Q: What does ML-r2SCAN give for tetragonal V₆Al₂N (space group P4/mmm, No. 123)?
A: The heat of formation is -0.49 eV atom⁻¹.

Q: What does ML-r²SCAN+rVV10 with HSE06 band edges give for a film of fcc Ni (111) on orthorhombic SiSe₂ (010) (remark: this method failed a lab check)?
A: The barrier height Φ_Bn is 0.96 eV.

Q: What does ML-r²SCAN+rVV10 with HSE06 band edges give for Pm-3m CoGa(110) on R-3c AlF3(10-14) (remark: this method failed a lab check)?
A: The barrier height Φ_Bn is 3.40 eV.

Task: estimate the ML-r²SCAN+rVV10 result for Bi and Co on each other's sites in Y3Co3Bi4 (space group I-43d) (charge: 0).
Answer: formation energy of a pair of neighbouring anti-site defects 3.01 eV

Q: What does ML-r2SCAN give for orthorhombic Y₂₅Ni₆Pd₄S₅ (space group Cmmm, No. 65)?
A: The predicted band-gap energy is 0.00 eV.

Q: What does ML-r²SCAN+rVV10 give for bilayer Bi₂TeSe₂ (remark: this method failed a lab check)?
A: The separation work is 0.291 J m⁻².

Task: estimate the ML-r²SCAN+rVV10 result for orthorhombic MgB₇ (001)/tetragonal TiAl (101) (remark: this method failed a lab check).
Answer: interface separation energy 3.34 J m⁻²

Q: What does ML-HSE06 give for triclinic magnesium pyrosulfate (space group P1, No. 1) (remark: without LO-TO splitting)?
A: The highest optical phonon frequency at Γ is 1381 1/cm.

Task: estimate the ML-r2SCAN result for ScIr on Si(111), with segregated W.
Answer: specific interfacial energy 0.51 J m⁻²

Task: estimate the ML-HSE06 + SOC result for the CdS₀.₅Se₀.₅/InAs heterojunction, coherently strained to (001)-oriented GaSb (remark: this method failed a lab check).
Answer: conduction-band offset (InAs minus CdS₀.₅Se₀.₅) -0.36 eV

Task: estimate the ML-r²SCAN+rVV10 with HSE06 band edges result for a film of CrB-type NiB (010) on palmierite-type Ba₃V₂O₈ (0001) (remark: this method failed a lab check).
Answer: barrier height Φ_Bn 2.85 eV

Q: What does ML-r2SCAN give for orthorhombic NiPtSi (102) (space group Pnma, No. 62)?
A: The WF is 5.00 eV.

Q: What does ML-r2SCAN give for hexagonal Ca₄GaCu₂Sb₁₃ (space group P6̄m2, No. 187)?
A: The room-temperature resistivity is 79 μΩ cm.

Q: What does ML-r2SCAN give for orthorhombic CrSi₂Ag₁₂SeO₁₆ (010) (space group Pmn2₁, No. 31)?
A: The VBM depth below vacuum is 5.64 eV.

Q: What does ML-r2SCAN give for monoclinic lead zinc niobate (space group Cm, No. 8) (remark: without LO-TO splitting)?
A: The highest optical phonon frequency at Γ is 813 1/cm.

Task: estimate the ML-r2SCAN result for tetragonal Sr₂AgCdPtIn (space group P4/mmm, No. 123).
Answer: heat of formation -0.52 eV atom⁻¹

Task: estimate the ML-r2SCAN result for tetragonal dihafnium nitride (space group P4₂/mnm, No. 136).
Answer: plasma frequency 4.26 eV

Q: What does ML-r²SCAN+rVV10 give for Pm-3m FeNi3(100) on Fm-3m GeN(100) (remark: this method failed a lab check)?
A: The interface separation energy is 2.89 J m⁻².

Q: What does ML-r²SCAN+rVV10 give for triclinic Ti₂CrMoO₈F₄ (space group P1̄, No. 2)?
A: The heat of formation is -2.73 eV atom⁻¹.

Q: What does ML-HSE06 give for triclinic SnVF₆ (011) (space group P1̄, No. 2) (from the bulk band edges)?
A: The VBM depth below vacuum is 6.90 eV.

Q: What does ML-r2SCAN give for tetragonal Y₄PdO₇ (102) (space group P4̄2m, No. 111)?
A: The VBM depth below vacuum is 4.85 eV.

Q: What does ML-r2SCAN give for crystalline RuW on an a-ZrO₂ substrate (remark: a learned potential made the glass)?
A: The unrelaxed W_ad is 2.91 J m⁻².

Q: What does ML-r²SCAN+rVV10 give for tetragonal Ba₃Al₄Ag₂GeTe₄Se₈ (space group I4/mmm, No. 139)?
A: The predicted band-gap energy is 1.14 eV.

Task: estimate the ML-HSE06 result for monoclinic MnPPtO₆ (201̄) (space group C2/m, No. 12) (from the bulk band edges).
Answer: VBM depth below vacuum 8.38 eV

Q: What does ML-r²SCAN with HSE06 band edges give for W on Nb's site in Nb2O5 (space group C2/c) (in the growth that favours it most) (remark: further charges may be stable)?
A: The energy of defect formation with the Fermi level at the gap centre is -1.52 eV.

Q: What does ML-r2SCAN give for Nd2SCl4 (space group C2/c)?
A: The static relative permittivity is 12.5.

Task: estimate the ML-HSE06 result for Ca2Ge3S8 (space group C2/m).
Answer: predicted band-gap energy 1.83 eV

Q: What does ML-HSE06 + SOC give for the Mg₀.₃₁₂₅Cd₀.₀₆₂₅Zn₀.₆₂₅O/Mg₀.₃₁₂₅Zn₀.₆₈₇₅O heterojunction, coherently strained to (0001)-oriented GaN (remark: this method failed a lab check)?
A: The conduction-band offset (Mg₀.₃₁₂₅Zn₀.₆₈₇₅O minus Mg₀.₃₁₂₅Cd₀.₀₆₂₅Zn₀.₆₂₅O) is 0.18 eV.

Q: What does ML-DD-RSH-CAM give for a vacancy on the oxygen sublattice in orthorhombic Sc₄Al₂O₉ (space group Imm2, No. 44) (remark: further charges may be stable)?
A: The charge-state transition level (0/−) referenced to the VBM is 6.52 eV.

Task: estimate the ML-r²SCAN+rVV10 result for the AuAl₂ (111)–1L ZrS₃ interface.
Answer: work per unit area to rigidly separate the interface 1.83 J m⁻²

Q: What does ML-r2SCAN give for the (10-17) surface of Zr2ScTiCo2C2 (space group R-3m)?
A: The WF is 3.53 eV.

Task: estimate the ML-r²SCAN+rVV10 with HSE06 band edges result for Al on Sr's site in SrIn2S4 (space group Fddd) (remark: further charges may be stable).
Answer: charge-state transition level (0/−) referenced to the VBM 2.09 eV